Surrogate-model predictions (not first-principles results):

Q: What does ML-PBEsol give for Sc3SiN2 (P-3m1)?
A: The bulk modulus is 155 GPa.

Task: estimate the ML-r2SCAN+rVV10 result for La0.53Ta0.36Si0.11O1.92 glass (remark: a learned potential made the glass).
Answer: Young modulus 83 GPa

Task: estimate the ML-r2SCAN with HSE06 band edges result for H_{i} in lanthanum orthovanadate (P2_1/c) (remark: further charges may be stable).
Answer: (+/0) defect level above the top of the valence band 3.6 eV

Task: estimate the ML-r2SCAN result for the (210) surface plane of manganese nickel germanide MnNiGe (Pnma).
Answer: surface formation energy 1.4 J/m²

Q: What does ML-r2SCAN with HSE06 band edges give for S vacancy in Ca8PoS7 (R-3m) (remark: further charges may be stable)?
A: The (0/-) defect level above the top of the valence band is 2.2 eV.

Q: What does ML-r2SCAN+rVV10 give for the rock-salt NdS (100)/pyrochlore La2Zr2O7 (110) interface (remark: this method failed a lab check)?
A: The work of interfacial separation is 0.7 J/m².

Q: What does ML-r2SCAN give for intermetallic HfAl2GaPt4 (R-3m)?
A: The intraband plasma frequency is 5.2 eV.

Task: estimate the ML-r2SCAN result for the Cr3N/SiO2 interface (remark: a learned potential made the glass).
Answer: unrelaxed work of adhesion 1.2 J/m²

Task: estimate the ML-r2SCAN result for a-SiO2/a-HfO2 (oxide layer: 50% Dy + 50% Lu, 10.9×10¹⁴ cations/cm²) (remark: a learned potential made the glass; this method failed a lab check; the HfO2 is largely crystalline).
Answer: ΔVt -0.31 V

Q: What does ML-r2SCAN with HSE06 band edges give for the Hf2Cu/3C-SiC (110) interface (remark: this method failed a lab check)?
A: The Φ_Bn is 0.4 eV.

Q: What does ML-r2SCAN+rVV10 with HSE06 band edges give for monolayer Sb2Te3 on Pd(110) (remark: this method failed a lab check)?
A: The Φ_Bn is 0.1 eV.

Task: estimate the ML-HSE06 result for TiSi2N4 (R-3).
Answer: optical permittivity ε_opt 5.1

Q: What does ML-r2SCAN+rVV10 give for the yttrium silver bismuth sulfide YAgBi2S5 (Cmc2_1)?
A: The electron effective mass is 0.5 m₀.

Task: estimate the ML-HSE06 result for sodium zinc antimonide (Pnma).
Answer: estimated E_g 0.7 eV

Q: What does ML-r2SCAN+rVV10 with HSE06 band edges give for Ir_{Ti} in barium titanium sulfide Ba3TiS5 (I4/mcm) (remark: further charges may be stable)?
A: The (0/-) defect level above the top of the valence band is 1.1 eV.

Task: estimate the ML-r2SCAN result for Zr4Ta21Mo3C12S24 (C2/m).
Answer: intraband plasma frequency 2.3 eV